These calculated values have been blurred a little, so none is exact.

Approximate r²SCAN+rVV10 with HSE06 band edges predicts the valence band step from the substrate to the film for the K₃As(0001) (P6₃/mmc)/Li₂PdO₂(011) (Immm) interface to be about 1.42 eV.
Approximate HSE06+SOC predicts the conduction band step from the first layer to the second layer for the InAlAs (50% In)–In₀.₆₂₅Al₀.₃₇₅As₀.₈₁₂₅P₀.₁₈₇₅ heterointerface, coherently strained to (001)-oriented InP to be about -0.11 eV.
The binding energy Eb (C_O[4+] + Ta_Hf[+] → (C_O–Ta_Hf)[5+], energy cost of separating the pair) for C incorporated on the O sublattice paired with Ta incorporated on the Hf sublattice (C_O–Ta_Hf) in monoclinic hafnia (P2₁/c) (remark: the host may rearrange around C_O–Ta_Hf(+5); C_O–Ta_Hf(+5) may not be converged), according to approximate hybrid DFT (HSE06), is about -0.35 eV.
The value we adopt for the approximate hybrid DFT (HSE06) segregation energy from bulk In₀.₅Ga₀.₅As of Cl as an interstitial at the interface of In0.5Al0.5As on In0.5Ga0.5As(001) (1.44×10¹⁴ per cm²) is about -0.2 eV.
We report the approximate DFT (r2SCAN) dopant segregation energy (interface minus Ge bulk) for Pb replacing Ge or Si at the interface between Ge and the Si(110) substrate (sheet concentration of 0.8×10¹⁴ atoms/cm²) as 0.0 eV.
With the approximate DFT (r2SCAN) functional, the energy on the substitutional site in the interior of Si relative to the main interface site for the Si₀.₅Ge₀.₅/Si(001) heterostructure with an interfacial Ge or Si atom replaced by Ga (sheet concentration of 1.69×10¹⁴ atoms/cm²) (remark: the alloy is an ordered stand-in) works out to about 0.25 eV.
Applied to Mo0.75W0.25Te2 on WS2 (remark: this method failed a lab check: barrier for holes), approximate r²SCAN+rVV10 with HSE06 band edges gives the valence band step from the top layer to the bottom layer as -0.8 eV.
As for ML SnO on a Ru(0001) electrode, the work per unit area to rigidly separate the interface with approximate r²SCAN+rVV10 comes out at about 2.13 J/m2.
The approximate r²SCAN+rVV10 with HSE06 band edges data give the conduction band step from the substrate to the film for the MgTe₂(110) (Pa3̄)/ScAlO₃(100) (Pnma) interface as -1.35 eV.
For N on O's site next to a vacancy of O in HfO2 (Pca21) (remark: a level of N_O–v_O may be missing), the binding energy Eb (N_O[-] + V_O[2+] → (N_O–V_O)[+], energy cost of separating the pair) at the approximate DFT (r2SCAN) level of theory is about 0.84 eV.
The approximate hybrid DFT (HSE06) result for the metastable charge-state transition level (-/0) under the CBM of antisite Ga on the Zn sublattice paired with an O self-interstitial (Ga_Zn–Oᵢ) in monoclinic IGZO (InGaZnO₄) (P2/m, long-range-ordered alloy) is about 1.46 eV.
The short answer is that the approximate hybrid DFT (HSE06) charge-state transition level (0/+) under the CBM for N incorporated on the O sublattice paired with Ti incorporated on the Ga sublattice (N_O–Ti_Ga) in beta-gallium(III) oxide (C2/m) is 2.81 eV.
The approximate DFT (r2SCAN) prediction for the binding energy Eb (Li_Zn[-] + N_O[-] → (Li_Zn–N_O)[2-], energy cost of separating the pair) of Li incorporated on the Zn sublattice paired with N incorporated on the O sublattice (Li_Zn–N_O) in monoclinic IGZO (InGaZnO₄) (P2/m, long-range-ordered alloy) is -0.53 eV.
Method: approximate DFT (r2SCAN); property: metastable charge-state transition level (-/0) referenced to the VBM; structure: P on Si's site in HfSiO4 (I41/amd); value: about 3.93 eV.
